Predictions of a model fitted to DFT for real and hypothetical materials (not calculations)

[ML-DFT-HSE06] Sr2Y2O5 (space group No. 11), nitrogen on the oxygen site (remark: further charges may be stable): transition level above valence band (0/-1) = 2.06 eV
[ML-DD-RSH-CAM] GeAsSe (space group No. 12), arsenic-site vacancy (remark: further charges may be stable): transition level above valence band (0/-1) = 0.56 eV
[ML-DD-RSH-CAM] SrBi2O6 (space group No. 162), oxygen-site vacancy (remark: further charges may be stable): transition level above valence band (0/-1) = 3.68 eV
[ML-r2SCAN+rVV10 with HSE06 band edges] CaSn2SeS3O3 (space group No. 58), nitrogen on the sulfur site (remark: further charges may be stable): transition level above valence band (0/-1) = 0.59 eV
[ML-DFT-HSE06] Ag2HgGeTeS3 (space group Cm), Ge vacancy (remark: further charges may be stable): transition level above valence band (0/-1) = 0.82 eV
[ML-DD-RSH-CAM] MgAs4 (space group No. 92), oxygen on the arsenic site (remark: further charges may be stable): transition level above valence band (0/-1) = 0.75 eV
[ML-DFT-HSE06] CsVO(P2O7) (space group No. 14), silicon on the vanadium site (remark: further charges may be stable): transition level above valence band (0/-1) = 2.28 eV
[ML-DFT-HSE06] RbTaO3 (space group No. 12), vanadium on the tantalum site (remark: further charges may be stable): transition level above valence band (0/-1) = 2.66 eV
[ML-r2SCAN with HSE06 band edges] Ag2ZnGeSe4 (space group I-4), Cr on Zn's site (remark: further charges may be stable): transition level above valence band (0/-1) = 1.36 eV
[ML-DFT-HSE06] SrI2·H2O (space group No. 62), lithium on the iodine site (remark: further charges may be stable): transition level above valence band (0/-1) = 3.71 eV
[ML-DD-RSH-CAM] CaGa2P2 (space group No. 166), antisite phosphorus on the gallium sublattice (remark: further charges may be stable): transition level above valence band (0/-1) = 0.45 eV
[ML-r2SCAN with HSE06 band edges] CuGaTeS (space group No. 9), magnesium on the gallium site (remark: further charges may be stable): transition level above valence band (0/-1) = 0.02 eV
[ML-r2SCAN with HSE06 band edges] C8H12O4S (space group No. 4), phosphorus on the sulfur site (remark: further charges may be stable): transition level above valence band (0/-1) = 3.08 eV
[ML-r2SCAN with HSE06 band edges] MnP4 (space group No. 2), carbon on the phosphorus site (remark: further charges may be stable): transition level above valence band (0/-1) = 0.54 eV
[ML-DFT-HSE06] LaV2O6(IO3) (space group Pbcm), N on O's site (remark: further charges may be stable): transition level above valence band (0/-1) = 1.92 eV
[ML-r2SCAN with HSE06 band edges] ZnSe (space group No. 186), nitrogen on the selenium site (remark: further charges may be stable): transition level above valence band (0/-1) = 0.09 eV
[ML-DFT-HSE06] PdSeO3 (space group P21/m), Au on O's site (remark: further charges may be stable): transition level above valence band (0/-1) = 1.69 eV
[ML-r2SCAN with HSE06 band edges] ordered Ba0.25Sr0.75Mg3O4 (space group No. 167), lithium on the magnesium site (remark: further charges may be stable): transition level above valence band (0/-1) = 1.10 eV
[ML-r2SCAN+rVV10 with HSE06 band edges] AgGaP2Se6 (space group No. 163), antimony on the selenium site (remark: further charges may be stable): transition level above valence band (0/-1) = 0.94 eV
[ML-r2SCAN with HSE06 band edges] K2TiO3 (space group No. 63), zinc on the titanium site (remark: further charges may be stable): transition level above valence band (0/-1) = 1.89 eV
[ML-r2SCAN+rVV10 with HSE06 band edges] TeSe (space group No. 1), platinum on the selenium site (remark: further charges may be stable): transition level above valence band (0/-1) = 0.52 eV
[ML-r2SCAN with HSE06 band edges] CsZn2GaSe4 (space group No. 82), cesium-site vacancy (remark: further charges may be stable): transition level above valence band (0/-1) = 0.27 eV
[ML-DFT-HSE06] ordered Mg0.4Cd0.2Zn0.4Te (space group No. 119), cerium on the zinc site (remark: further charges may be stable): transition level above valence band (0/-1) = 2.45 eV
[ML-DFT-HSE06] LaMg2NbN4 (space group Pmn21), Ca on La's site (remark: further charges may be stable): transition level above valence band (0/-1) = 0.34 eV